Machine-learning estimates, not calculations

surrogate r2SCAN+rVV10 predicts that R-3m LiPb(01-12) on R-3m RbHoO2(10-14) (remark: this method failed a lab check: work of separation) has a work of separation of 0.7 J/m².
surrogate r2SCAN+rVV10 predicts that monoclinic ZnSiO3(100) on cubic K2S(111) has a work of separation of 1.2 J/m².
surrogate r2SCAN+rVV10 gives Sr(111) on Al2O3(0001) (corundum structure) (remark: this method failed a lab check: a work of adhesion's change between two substrates) a work of separation of 1.5 J/m².
surrogate r2SCAN+rVV10 predicts that Os(0001) on B-ended MoB2(0001) (rhombohedral MoB2 structure) (remark: this method has passed no lab check, and failed one on pairs that react) has a work of separation of 4.2 J/m².
surrogate r2SCAN+rVV10 gives I-4 InPS4(100) on I41/amd Mg2NF(001) a work of separation of 0.3 J/m².
surrogate r2SCAN+rVV10 predicts that cubic HfW2(110) on W(110) (Im-3m) has a work of separation of 5.7 J/m².
surrogate r2SCAN+rVV10 predicts that P63/mmc Ta2AlC(0001) on P63mc ZnO(10-10) (remark: this method failed a lab check: work of separation) has a work of separation of 2.7 J/m².
surrogate r2SCAN+rVV10 gives Fm-3m CaF2(111) on P21/m PbTi3O7(001) a work of separation of 1.1 J/m².